# Neural-network predictions

formula & space group & method & product of resistivity and mean free path [×10⁻¹⁶ Ω m²] \\
\hline
Rh$_{4}$SnSb$_{3}$ & Pm, No. 6 & ML-DFT (r2SCAN) & 23 \\